# Output of a DFT surrogate for known or invented materials (not calculations)

According to an ML model of a dielectric-dependent hybrid + SOC, the Ba0.5Pb0.5TiO3/SrSnO3 interface (substrate: Ba0.5Pb0.5TiO3(001)) (remark: this method failed a lab check) has a VBO (Ba0.5Pb0.5TiO3 − SrSnO3) of 1.62 eV. At the ML-r²SCAN level, amorphous Ge21As11Sn6Te62 (remark: a learned potential made the glass) shows a zero-frequency dielectric constant of 29.0. At the ML-r2SCAN+rVV10 with HSE06 band edges level, AuIn2(111)/single-layer SnSe (remark: this method failed a lab check) shows an n-type Schottky barrier height of 0.65 eV. At the ML-r²SCAN level, Ac3Pa5Co2O20 (P3) shows a modulus of rigidity (G) of 64 GPa. According to ML-r2SCAN with HSE06 band edges, an O interstitial in Bi6TeO12 (R-3) (remark: further charges may be stable) has a (0/+) thermodynamic transition level above the valence band edge of 0.83 eV. According to ML-r2SCAN+rVV10 with HSE06 band edges, R-3m KPrTe2(0001) on P21/m HfSe3(001) (remark: 4f levels left out) has a VBO (KPrTe2 − HfSe3) of 0.76 eV. At the ML-r²SCAN level, ScHf3Co2 (P4_332) shows a ΔH_f of -0.15 eV per atom. According to ML-r2SCAN+rVV10 with HSE06 band edges, Mo(110) deposited on LiAlO2(100) (γ-LiAlO2 structure) has an n-type Schottky barrier height of 2.17 eV. According to ML-r²SCAN, the (11-23) surface of KBaNaMgTe3 (R3m) has an ionization potential (IP) of 4.36 eV. At the ML-r2SCAN+rVV10 level, Pb(111) deposited on PdCoO2(01−11) (delafossite structure) (remark: this method failed a lab check) shows a work of separation of 1.54 J/m^2. According to ML-r2SCAN+rVV10 with HSE06 band edges, cubic CaO(100) on top of cubic InP(111)B, lattice match 3 has a VBO (CaO − InP) of -1.79 eV. According to ML-r²SCAN, the (100) surface of Sc3Ir (Pm-3n) has a γ_surf of 1.37 J/m^2.